P42/mnm MgSb2O6(001) on R-3m KSmS2(0001) | ML-r2SCAN+rVV10 with HSE06 band edges (remark: 4f levels left out) | valence band step from KSmS$_{2}$ to MgSb$_{2}$O$_{6}$: -1.87 eV
hexagonal BeO(10$\bar{1}$0)/monoclinic InTaO$_{4}$(110) interface | ML-r2SCAN+rVV10 with HSE06 band edges | valence band step from InTaO$_{4}$ to BeO: 0.06 eV
Ca$_{2}$HgF$_{6}$ (space group No. 162) | ML-G0W0 with spin-orbit coupling | estimated electronic band gap: 6.72 eV
Se$_{76}$P$_{13}$Te$_{11}$ glass | ML-r2SCAN with HSE06's shift (remark: a learned potential made the glass; this method failed a lab check) | estimated optical band gap (Tauc): 1.21 eV